Surrogate-model predictions

ML-estimated HSE06 run on monoclinic HfO2 [P21/c], nearest-neighbour pair of a single N atom replacing O and Na substituting for Hf finished: binding energy (positive if they attract) (Fermi level at the conduction band's bottom) = -1.07 eV
ML-estimated HSE06 run on HfZrO4 [Pc], first-neighbour pair formed by one Y atom in place of a host Zr atom and interstitial Cu, an ordered alloy finished: binding energy (positive if they attract) (Y_Zr(-1) + Cu_i(+1) → Y_Zr–Cu_i(0)) = 0.26 eV